Machine-learning estimates, not calculations

Pnma Ca2Si(011) on P42/mmc PtS(112); surrogate r²SCAN+rVV10; work of separation 2.6 J/m²